ML-r2SCAN predicts that a dilute Hf solute in Al in P63/mmc has a heat of solution from its element of -1.00 eV.

ML-r2SCAN predicts that the dilute limit of Pd doping in tetragonal In (indium metal) in #139 has a heat of solution from its element of -0.47 eV.